Estimates, from a fitted model

# ML-estimated elastic constant C44 [GPa]; ML-estimated mean atomic volume [Å³/atom]; ML-estimated formation enthalpy [eV/atom]; ML-estimated highest phonon frequency [cm⁻¹]; ML-estimated melting point [K]
Rh3Sb | 79 15.05 -0.33 231 1700
Ti1.7As0.3S3 (R-3c) | 39.7 18.49 -1.39 390 1500
Hf0.8V0.2 | 41.3 20.8 -0.03 212 1800
PbMg0.6Nb0.4O3 | 68 12.99 -2.14 752 1500
potassium calcium trifluoride (KCaF3) | 20.5 16.75 -3.74 376 1400
CuV3GdO10 | 32.7 13.69 -2.47 954 1400
FHNi | 39.4 8.11 -1.15 1335 770
Sr2Ni2Sb2O | 34.0 21.9 -1.20 419 1400